Estimates, from a fitted model

Each compound, then its ML-estimated C12 [gigapascals]
KSrF3 = 21.8
nickel zinc oxide Ni0.28Zn0.72O = 132
Ti4FeCo3 intermetallic = 115
Cd0.8Mn0.2 = 43.7
La2CoAl8 intermetallic = 45.2
tantalum sulfide Ta3S = 148
Mo3Sb6.74Bi0.26 = 80
Zr8Os41 (space group R-3) = 231
Cr0.9Fe0.1 = 93
Sc3AlO6 = 118
lead strontium fluoride Pb0.97Sr0.03F2 = 47.3
cubic Pd0.4Ir0.6 intermetallic (space group Fm-3m) = 212
strontium chloride SrCl = 8.8
Na3Yb3TlH9O11 = 29.0
Ca2.99Mg0.01Fe1.97Al0.03Si3O12 = 89
cubic Ba2FeMo0.4W0.6O6 (space group Fm-3m) = 101
La2Y4Ti4O17 = 123
Tb2Ti2S7 = 54
CaH3K = 11.3
Zr3Zn6Pb = 67
strontium barium fluoride Sr0.8Ba0.2F2 = 41.7
Pt2SbZr2 = 121
Cs2I6S (space group Fm-3m) = 9.6
Cu2Mo3 intermetallic = 170